Surrogate-model predictions

{"formula": "Fe(110)/Sn(101) junction", "xc": "ML-estimated r²SCAN+rVV10", "interface separation energy [J m-2]": 2.9}
{"formula": "TiTe2(0001)/Hf3Si2(110) junction", "xc": "ML-estimated r²SCAN+rVV10", "interface separation energy [J m-2]": 2.4}
{"formula": "Pt3Te4(0001)/Na(110) junction", "xc": "ML-estimated r²SCAN+rVV10", "interface separation energy [J m-2]": 1}
{"formula": "WP2(010)/Nb(100) junction", "xc": "ML-estimated r²SCAN+rVV10", "interface separation energy [J m-2]": 4.8}